ML estimates for known or invented materials.

Cs7K4RbSc4F24 (C2/m) by ML-r2SCAN shifted to the HSE06 gap => refractive index at long wavelengths 1.47
Li₅In₁₁Te₁₀As₆ (No. 115) by ML-r2SCAN+rVV10 => predicted least direct gap 0.8 eV
Gd₂NiSe₅ (No. 62) by ML-r²SCAN => net magnetic moment 0.00 μB per atom
PtAgIn₂ (No. 38) by ML-r²SCAN => width of hyperbolic range 0.00 eV